Surrogate-model predictions

Compound; Symmetry; Case; Method; Result
2H-MoS2; -; nitrogen-scandium pair (N_S–Sc_Mo); estimated hybrid DFT (HSE06); binding energy (positive if they attract) (between neutral defects) 0.59 eV
monoclinic ZrO2; -; iron-niobium pair (Fe_Zr–Nb_Zr); surrogate hybrid DFT (HSE06); binding energy (positive if they attract) (Fe_Zr(-1) + Nb_Zr(+1) → Fe_Zr–Nb_Zr(0)) 0.26 eV
zincblende CdTe; -; indium-nitrogen pair (In_Cd–N_Te); ML-estimated hybrid DFT (HSE06); binding energy (positive if they attract) (In_Cd(+1) + N_Te(-1) → In_Cd–N_Te(0)) 0.48 eV
wurtzite GaN; P63mc; Hf on Ga's site next to Na on Ga's site; estimated hybrid DFT (HSE06); binding energy (positive if they attract) (Hf_Ga(+1) + Na_Ga(-1) → Hf_Ga–Na_Ga(0)) 0.72 eV
2H-WS2; -; molybdenum-tantalum pair (Mo_W–Ta_W); ML-estimated hybrid DFT (HSE06); binding energy (positive if they attract) (Mo_W(0) + Ta_W(-1) → Mo_W–Ta_W(-1)) -0.16 eV
beta-Ga2O3; -; phosphorus-vacancy pair (P_Ga–V_Ga); surrogate hybrid DFT (HSE06); binding energy (positive if they attract) (between neutral defects) 6.01 eV
wurtzite AlN; P63mc; Sc on Al's site next to interstitial Al; estimated hybrid DFT (HSE06); binding energy (positive if they attract) (Sc_Al(0) + Al_i(+2) → Sc_Al–Al_i(+2)) 0.61 eV
4H-SiC; P6_3mc, No. 186; fluorine-fluorine pair (F_C–F_C); estimated hybrid DFT (HSE06); binding energy (positive if they attract) (Fermi level at the conduction band's bottom) 2.15 eV
zinc-blende GaP; F-43m; interstitial C next to interstitial Na; ML-predicted hybrid DFT (HSE06); binding energy (positive if they attract) (C_i(-2) + Na_i(+1) → C_i–Na_i(-1)) 1.43 eV
cubic Cu2O; Pn-3m, No. 224; arsenic-carbon pair (As_Cu–C_i); ML-hybrid DFT (HSE06); binding energy (positive if they attract) (As_Cu(0) + C_i(0) → As_Cu–C_i(0)) 1.97 eV
monoclinic HfZrO4; Pc, No. 7; lithium-silicon pair (Li_Hf–Si_O), ordered mixed crystal; ML-predicted hybrid DFT (HSE06); binding energy (positive if they attract) (Li_Hf(-3) + Si_O(-2) → Li_Hf–Si_O(-5)) -0.69 eV
zinc-blende SiGe; F-43m; S on Ge's site next to interstitial F, an ordered alloy; ML-hybrid DFT (HSE06); binding energy (positive if they attract) (Fermi level at the conduction band's bottom) 0.65 eV